Learned estimates of DFT results for materials that may not exist (not simulated directly)

When a pair of Fe_Ni and Ni_Fe antisite defects in AgNiFeSnO₅ in Pmn2₁ (charge: 0) is calculated with ML-r²SCAN+U, the ΔE for site exchange of a nearby atom pair is 0.4 eV.
When crystalline Cr3Al on amorphous ZrO2 is calculated with ML-DFT-r2SCAN (remark: a learned potential made the glass; this method failed a lab check), the effective workfunction Φ_eff is 3.9 eV.
We ran ML-r²SCANh on RaCd₄O₅ in C2/c (remark: without LO-TO splitting) and found that its top zone-centre optical mode is 512 cm⁻¹.
When Rb₃Ac₂AuS₄ in P2₁/m is calculated with ML-DFT-r2SCAN, the predicted band gap is 1.2 eV.
When La₂Co₂Br in P6̄m2 is calculated with ML-DFT-r2SCAN, the heat of formation is -0.7 eV atom⁻¹.
We ran ML-r²SCAN+rVV10 on Fm-3m Pt(111) on Pn-3m Cu2O(111) (remark: this method failed a lab check) and found that its W_sep is 2.4 J m⁻².
When Cd₂TeO₅ in P2₁/c is calculated with ML-DFT-r2SCAN, the CBM effective mass is 0.25 m0.
We ran ML-r²SCAN+D4 on the calcium bromide (101̄4) surface in R3̄m and found that its valence band maximum below the vacuum level is 7.1 eV.
We ran ML-r²SCAN, quasi-harmonic to first order on C10H16O2 in Cc and found that its r2SCAN-calculated average linear thermal expansivity at room temperature is 26 10⁻⁶/K.
When a dilute Pd solute in Mo in Im-3m is calculated with ML-DFT-r2SCAN, the heat of solution ΔH_sol from the pure element is 1.0 eV.
We ran ML-DFT-r2SCAN on the (001) surface of TbAu2Si2 in I4/mmm and found that its surface energy γ is 1.2 J m⁻².
When a MoSi₂ contact on AlGaN₂(0001) is calculated with ML-DFT-r2SCAN, the interfacial energy per unit area (γ_int) is 2.2 J m⁻².